Q: What does ML-r2SCAN+rVV10 with HSE06 band edges give for a GaSb(110)/RbSmSe₂(0001) junction, fit 2 (remark: 4f levels left out)?
A: The hole barrier from GaSb into RbSmSe₂ is -0.42 eV.